Formula & Space group & Case & Theory & Remark & Result \\
\hline
amorphous aluminum silicon oxynitride (Si/(Al+Si) = 0.49, N/(N+O) = 0.33) & - & - & ML-r²SCAN+rVV10 & a learned potential made the glass & formation energy relative to the pure elements -2.4 eV per atom \\
Ba2LuO3Cl & P4/nmm & O vacancy, in the growth that favours it most & ML-r²SCAN with HSE06 band edges & further charges may be stable & formation energy ΔE$_f$ with the Fermi level at the center of the bandgap -1.0 eV \\
cubic BaSe(100)/orthorhombic BaTiO$_3$(010) stack & - & - & ML-r²SCAN+rVV10 & this method failed a lab check & ideal work of separation 0.6 J/m^2 \\
Zn$_4$SiS$_6$ & No. 9 & - & ML-r²SCAN+rVV10 & - & m$_h$* 1.2 mₑ \\
interface between Ag(111) and B-terminated ReB$_2$(0001) & - & - & ML-r²SCAN+rVV10 & this method failed a lab check & ideal work of separation 1.6 J/m^2 \\
calcium silicide (Ca$_2$Si) & No. 85 & (Ca_Si + Si_Ca) defect complex, charge: 0 & ML-r²SCAN & - & formation energy of a pair of neighbouring anti-site defects 4.1 eV \\
Ru35BeO2 & P3m1 & (01-12) surface & ML-r²SCAN & - & work function Φ 4.8 eV \\
lutetium titanium selenide (Lu$_2$Ti$_2$Se$_7$) & No. 12 & (110) surface & ML-r²SCAN & - & surface energy per unit area 0.3 J/m^2 \\
Pm(H$_2$PO$_4$)$_3$ & No. 161 & - & ML-r²SCAN+rVV10 & - & compression modulus 41 GPa \\
amorphous Zr$_{0.62}$Y$_{0.38}$O$_{1.81}$ & - & - & ML-r²SCAN+rVV10 & a learned potential made the glass & dens. 5.4 g/cm³ \\
SmBr$_2$ bilayer & - & - & ML-r²SCAN+rVV10 & this method failed a lab check & W$_{sep}$ 0.21 J/m^2 \\
La0.5Bi0.5Al0.75Sc0.25O3/NaNbO3 on LaGaO3(001) & - & - & an ML model of a dielectric-dependent hybrid with spin–orbit coupling & this method failed a lab check & valence band discontinuity ΔE$_v$ (positive if higher in La$_{0.5}$Bi$_{0.5}$Al$_{0.75}$Sc$_{0.25}$O$_3$) 0.4 eV \\
Pd$_3$Al$_4$ intermetallic & No. 166 & - & ML-r²SCAN & - & formation enthalpy -0.8 eV per atom \\
Sr(001) on Pb-ended PbTiO3(100) (tetragonal perovskite structure) & - & - & ML-r²SCAN+rVV10 & this method failed a lab check & ideal work of separation 1.0 J/m^2 \\
CsRb$_3$MnFe$_2$H$_{12}$ & No. 2 & - & ML-HSE06 & - & estimated band gap 2.7 eV \\
rock-salt MgO(100) grown on trigonal CaMg$_2$Sb$_2$(10$\bar{1}$1) & - & - & ML-r²SCAN+rVV10 with HSE06 band edges & - & valence band discontinuity ΔE$_v$ (positive if higher in MgO) -3.5 eV \\